film of cubic BaF₂(110) on D03 Fe₃Al(100) by ML-r2SCAN+rVV10 => shortest distance across 1.99 Å
Pnma SrCaGe(100) on I-42d SiO2(110), fit 2 by ML-r2SCAN+rVV10 => shortest distance across 2.21 Å
film of half-Heusler LiZnP(110) on hexagonal WC(10-11) by ML-r2SCAN+rVV10 => shortest distance across 2.16 Å
film of bcc V(100) on TiSi2-type RuAl₂(001) by ML-r2SCAN+rVV10 => shortest distance across 2.47 Å